Estimates from a network trained on simulations for real and hypothetical materials (not first-principles results):

Compound & Theory & Result \\
\hline
BeO (11$\bar{2}$0)/CdZnTe$_{2}$ (100) [zincblende (110)] heterointerface, coincidence cell 3 & ML-r²SCAN+rVV10 with HSE06 band edges & valence-band edge of BeO above that of CdZnTe$_{2}$ -3.29 eV \\
Fddd Ag2SO4(011) on I-42d CuGaSe2(110), fit 2 & ML-r²SCAN+rVV10 with HSE06 band edges & valence-band edge of Ag$_{2}$SO$_{4}$ above that of CuGaSe$_{2}$ -1.73 eV \\
Mg$_{4}$Nb$_{2}$O$_{9}$ (0001)/InP (100) heterointerface, coincidence cell 2 & ML-r²SCAN+rVV10 with HSE06 band edges & valence-band edge of Mg$_{4}$Nb$_{2}$O$_{9}$ above that of InP -3.04 eV \\
LiBr (100)/LaP (100) heterointerface, coincidence cell 2 & ML-r²SCAN+rVV10 with HSE06 band edges & valence-band edge of LiBr above that of LaP -2.96 eV \\
Mg$_{2}$Ge (110)/CuGaS$_{2}$ (101) heterointerface & ML-r²SCAN+rVV10 with HSE06 band edges & valence-band edge of Mg$_{2}$Ge above that of CuGaS$_{2}$ 1.14 eV \\
InGaO$_{3}$ (10$\bar{1}$2)/NiWO$_{4}$ (120) heterointerface & ML-r²SCAN+rVV10 with HSE06 band edges & valence-band edge of InGaO$_{3}$ above that of NiWO$_{4}$ -0.86 eV \\
LiI (100)/hexagonal MoS$_{2}$ (0001) heterointerface & ML-r²SCAN+rVV10 with HSE06 band edges & valence-band edge of LiI above that of MoS$_{2}$ -0.47 eV \\
CuInS$_{2}$ (110)/LaOF (100) heterointerface & ML-r²SCAN+rVV10 with HSE06 band edges & valence-band edge of CuInS$_{2}$ above that of LaOF 2.54 eV \\